Machine-learning estimates, not calculations

m-HfO2, Y substituting for Hf paired with interstitial Li by surrogate HSE06 → binding energy associated with Y_Hf(-1) + Li_i(+1) → Y_Hf–Li_i(0) 0.32 eV